# A fitted model's guesses for real and hypothetical materials (not simulated directly)

crystal & method & remark & result \\
\hline
Ni3B/In2AsP(001) & ML-DFT-r2SCAN & - & interface energy 0.85 J/m² \\
NaSbO3/Sr0.5Ba0.5TiO3 heterostructure, coherently strained to (001)-oriented Ba0.5Pb0.5Hf0.25Ti0.75O3 & an ML model of a dielectric-dependent hybrid + spin-orbit coupling & this method failed a lab check & valence band offset (NaSbO3 relative to Ba0.5Sr0.5TiO3) -0.86 eV \\